Properties predicted by machine learning for known or invented materials:

ML-r2SCAN meta-GGA run on Ta4NiMg (space group I422) finished: interband ε2 at 2 eV = 21.3
ML-r2SCAN meta-GGA run on Hf3NbPd2 (space group No. 123) finished: interband ε2 at 2 eV = 15.9
ML-r2SCAN meta-GGA run on ScMgIrCu (space group No. 216) finished: interband ε2 at 2 eV = 9.9
ML-r2SCAN+rVV10 run on La6RhC2S3 (space group C2/m) finished: interband ε2 at 2 eV = 7.7
ML-r2SCAN meta-GGA run on Sr3Pt4As4 (space group Pmmm) finished: interband ε2 at 2 eV = 11.2
ML-r2SCAN+rVV10 run on BiIrPo (space group Pmma) finished: interband ε2 at 2 eV = 23.7
ML-r2SCAN meta-GGA run on YAg11Pd (space group No. 149) finished: interband ε2 at 2 eV = 9.5
ML-r2SCAN meta-GGA run on Zn8In7Ga6Ag9 (space group C2/m) finished: interband ε2 at 2 eV = 20.0
ML-r2SCAN meta-GGA run on Mn5Co6Cu5Ni2Pt6 (space group P21) finished: interband ε2 at 2 eV = 24.5
ML-r2SCAN meta-GGA run on TiNb2Rh (space group No. 131) finished: interband ε2 at 2 eV = 35.2
ML-r2SCAN meta-GGA run on Ba2Au6InSi (space group No. 12) finished: interband ε2 at 2 eV = 12.6
ML-r2SCAN meta-GGA run on HfZr5NbCo2Ge2 (space group No. 139) finished: interband ε2 at 2 eV = 22.4
ML-r2SCAN meta-GGA run on CaRh2Pm2 (space group No. 127) finished: interband ε2 at 2 eV = 21.2
ML-r2SCAN meta-GGA run on Zr3Al4C6 (space group R-3m) finished: interband ε2 at 2 eV = 8.1
ML-r2SCAN meta-GGA run on Hg2NiAu5 (space group I-42m) finished: interband ε2 at 2 eV = 16.8
ML-r2SCAN meta-GGA run on Y5CuAs4 (space group No. 12) finished: interband ε2 at 2 eV = 8.4
ML-r2SCAN meta-GGA run on Sr4CaMg9Ga23 (space group No. 160) finished: interband ε2 at 2 eV = 28.4
ML-r2SCAN meta-GGA run on TbCo2Si6 (space group Pm) finished: interband ε2 at 2 eV = 23.1
ML-r2SCAN meta-GGA run on La2Ni4AuP3 (space group No. 115) finished: interband ε2 at 2 eV = 15.7
ML-r2SCAN+rVV10 run on La8As3SeS4 (space group No. 166) finished: interband ε2 at 2 eV = 1.10
ML-r2SCAN meta-GGA run on Sc3Al3Ir3Rh7 (space group No. 139) finished: interband ε2 at 2 eV = 23.5
ML-r2SCAN meta-GGA run on Ta3In (space group P4/mmm) finished: interband ε2 at 2 eV = 24.9
ML-r2SCAN meta-GGA run on Sr4Pd (space group Pm-3m) finished: interband ε2 at 2 eV = 5.74
ML-r2SCAN meta-GGA run on LiSrS (space group No. 129) finished: interband ε2 at 2 eV = 1.42
ML-r2SCAN meta-GGA run on Sc4Pt2Fe (space group No. 166) finished: interband ε2 at 2 eV = 15.1
ML-r2SCAN meta-GGA run on L21 Co2TaAl finished: interband ε2 at 2 eV = 15.5
ML-r2SCAN meta-GGA run on Sc2CuGa5 (space group No. 63) finished: interband ε2 at 2 eV = 25.8
ML-r2SCAN+rVV10 run on La6BiSe5 (space group C2/m) finished: interband ε2 at 2 eV = 3.16
ML-r2SCAN meta-GGA run on LaZn5Rh2 (space group No. 72) finished: interband ε2 at 2 eV = 15.7
ML-r2SCAN meta-GGA run on La3Pd2Co9 (space group Immm) finished: interband ε2 at 2 eV = 23.1
ML-r2SCAN meta-GGA run on Sc2TaMo (space group No. 123) finished: interband ε2 at 2 eV = 17.7
ML-r2SCAN meta-GGA run on V3IrPd2Sn3 (space group No. 189) finished: interband ε2 at 2 eV = 20.4